Surrogate-model predictions for materials that may not exist (not first-principles results)

Q: What does ML-HSE06 give for a Sm self-interstitial (Sm_i) in rhombohedral samarium oxide fluoride (remark: further charges may be stable; 4f levels left out)?
A: The charge-state transition level (+/0) referenced to the VBM is 5.2 eV.